A fitted model's guesses (not first-principles results):

Crystal  Space group  Method  Density of electronic states at ε_F [per eV per atom]
Al₃Cu₂Ni  Cmmm  ML-r2SCAN meta-GGA  0.20
GaPd₃Sr₂  Cm  ML-r2SCAN meta-GGA  0.44
Pt₂Ni₃Mo  C2/m  ML-r2SCAN meta-GGA  0.9
Rh₂HfB₂  P1  ML-r2SCAN meta-GGA  0.34